ML-r2SCAN meta-GGA gives the Vac_Ga^0 defect in GaIrCoV [F-43m, cubic] (μ_Ga at the Ga-rich limit) an energy of formation of 2.61 eV.